Ba2AlZn5Cu9Ge5 (No. 35); ML-r2SCAN; shear modulus: 44.5 GPa
V3(PO4)2 (No. 212); ML-r²SCAN+U; bulk modulus K: 150 GPa
(110) La4FeSi surface (No. 15); ML-r2SCAN; E_vac − E_F: 2.51 eV
H4RhF7 (No. 216); ML-r2SCAN; predicted E_g: 2.31 eV
Rh2S3(100) [Pbcn] grown on CoAl2O4(100) [Fd-3m], lattice match 2; ML-r²SCAN+rVV10 with HSE06 band edges; valence band offset E_v(film) − E_v(substrate): 1.47 eV
amorphous As91Mg9 oxide; ML-r2SCAN (remark: a learned potential made the glass); predicted band gap including tail states: 3.16 eV
L12 NbRh3; ML-r²SCAN, quasi-harmonic to first order; direction-averaged linear expansion coefficient α_L(300 K) computed with the r2SCAN functional: 7.7 10⁻⁶/K
film of MgF2(100) [P42/mnm] on TaN(100) [Fm-3m]; ML-r²SCAN+rVV10 (remark: this method failed a lab check); interface separation energy: 1.01 J m⁻²
Dy contact on c-BN(001); ML-r²SCAN with HSE06 band edges (remark: this method failed a lab check; 4f levels left out); E_c − E_F at the interface: 3.46 eV
ML SnS in contact with NbS2; ML-r²SCAN+rVV10 with HSE06 band edges (remark: this method failed a lab check); E_c − E_F at the interface: 1.88 eV
Ba3La6Mg2BeO15 (No. 5); ML-HSE06; clamped-ion dielectric permittivity ε(∞): 4.04
Na4TePt2S2O14 (P21/c); ML-HSEsol; predicted E_g: 3.48 eV
Tb3ONSe2 (No. 12), Zr incorporated on the Tb sublattice; ML-r²SCAN with HSE06 band edges (remark: further charges may be stable; 4f levels left out); transition level ε(0/+) measured from the VBM: 2.74 eV
NbRu(101) [P4/mmm] deposited on InSb(110) [F-43m]; ML-r²SCAN+rVV10 with HSE06 band edges (remark: this method failed a lab check); E_c − E_F at the interface: -0.32 eV
CaPdF4 (No. 140), neutral vacancy on the Pd sublattice, Pd-rich conditions; ML-r2SCAN; defect formation enthalpy ΔH_f: 2.56 eV
a-(ZnO)0.7(In2O3)0.111(SiO2)0.189; ML-r²SCAN+rVV10 (remark: a learned potential made the glass); mass per unit volume: 5.27 g cm⁻³
Mg(0001) [P63/mmc] deposited on NaYS2(0001) [R-3m], lattice match 2; ML-r²SCAN+rVV10 with HSE06 band edges (remark: this method failed a lab check); E_c − E_F at the interface: 1.92 eV
Ca2SiO4 (No. 62), Ti incorporated on the Si sublattice; ML-HSE06 (remark: further charges may be stable); transition level ε(0/+) measured from the VBM: 0.69 eV
LiAlB8 (No. 31); ML-r2SCAN; bulk modulus K: 167 GPa
stack of two VSe2Br2 monolayers; ML-r²SCAN+rVV10 (remark: this method failed a lab check); separation work: 0.229 J m⁻²
ML MoS2 in contact with TiS2; ML-r²SCAN+rVV10 with HSE06 band edges (remark: this method failed a lab check); E_c − E_F at the interface: 1.61 eV
Ag2GaAlTe4 (No. 82), Ni incorporated on the Te sublattice; ML-HSE06 (remark: further charges may be stable); transition level ε(−/0) measured from the VBM: 0.60 eV
Pd3AgSn (No. 2); ML-r2SCAN; predicted E_g: 0.00 eV
junction between Si0.125Ge0.8125Sn0.0625 and In0.0625Ga0.9375As grown on Si(001); ML-HSE06+SOC (remark: this method failed a lab check); conduction band offset E_c(second layer) − E_c(first layer): 0.02 eV
CeTe2O6 (No. 14), neutral vacancy on the Te sublattice, Te-rich conditions; ML-r²SCAN+U; defect formation enthalpy ΔH_f: 5.58 eV
Y4InPd2Al (Pnma); ML-r2SCAN; plasma frequency: 2.31 eV
(100) Sr2MnO3 surface (No. 62); an ML model of the study of adsorption in HSE06 (starting from r²SCAN's structures); hybrid-DFT (HSE06) adsorption energy for *H: -0.01 eV
Th4OsSb3 (No. 13); ML-r²SCAN+rVV10; predicted E_g: 0.00 eV
Zr6GeP2 (P-62m); ML-r2SCAN; plasma frequency: 2.03 eV
amorphous Sr67Si23Y10 oxide; ML-HSE06 (remark: a learned potential made the glass); predicted band gap including tail states: 4.54 eV
Tm2Mg5Ga5Pd4Pt8 (No. 187); ML-r2SCAN; heat of formation: -0.89 eV per atom
BeSnGe3N6 (No. 64); ML-G0W0 with spin-orbit coupling; predicted E_g: 3.37 eV